# Predictions of a model fitted to DFT for possibly hypothetical materials (not calculations)

[an ML model of a calculation of effective masses (r2SCAN on HSE06's structure, without spin-orbit coupling)] C6H9N2O5P (Cc, #9): average hole effective mass = 12.7 m0
[ML-r²SCAN] GeHg2Se10Sn3 (P21, #4): mh* = 1.45 m0
[ML-r2SCAN+rVV10] MgGeS3 (P-31m): mh* = 1.49 m0
[ML-r2SCAN+U] CaNiO12P4 (P2/m, #10): mh* = 11.7 m0
[ML-r²SCAN] KNa2POS3 (Cm): mh* = 2.41 m0
[ML-r²SCAN] Cs2H6K3Rb (P4mm, #99): mh* = 1.10 m0
[ML-r2SCAN+rVV10] C6H18Cl2N2O4 (P1, #1): mh* = 9.2 m0
[ML-r2SCAN+U] FeSi4P2SeO15 (C2/m): mh* = 35 m0